Approximate values from a learned model for possibly hypothetical materials.

[ML-DFT-r2SCAN] In3Ga10As13 (I4/mcm) (remark: without LO-TO splitting): highest-frequency Γ mode without LO–TO splitting = 279 cm⁻¹
[ML-DFT-HSE06] NiSnS₃ (R32): estimated band gap = 1.44 eV
[ML-r²SCAN, quasi-harmonic to first order] V₄Ni₅ (R3̄c): r²SCAN orientation-averaged coefficient of linear thermal expansion at 300 K = 9.7 ppm/°C
[ML-DFT-r2SCAN] HgP₂ (P3̄m1), (101̄2) surface: surface energy = 0.25 J/m2
[ML-DFT-r2SCAN] Tc₃Pb₃IBr₂O₁₂ (P1̄): estimated band gap = 1.50 eV
[ML-DFT-r2SCAN] Rh₅Al₂SiC₂ (P4/mbm): estimated band gap = 0.00 eV
[an ML model of a learned potential] Si₀.₇₃Sr₀.₂₇OxNy glass (N/(N+O) = 0.27): mass density = 3.15 g cm⁻³
[ML-r²SCAN+rVV10] amorphous In52Al25Sn15Mo8 oxide (remark: a learned potential made the glass): mass density = 6.02 g cm⁻³
[ML-DFT-r2SCAN] Hf₁₀Ga₆N (P3̄1m): estimated band gap = 0.00 eV
[ML-r²SCAN+rVV10] monolayer TiS3 on NiAl(110): W_ad (unrelaxed) = 1.10 J/m2
[ML-DFT-r2SCAN] Bi₂W₃O₁₂ (P2₁3): estimated band gap = 4.37 eV
[ML-r²SCAN+rVV10 with HSE06 band edges] monolayer antimonene on Mo(111) (remark: this method failed a lab check): Φ_Bn = 1.03 eV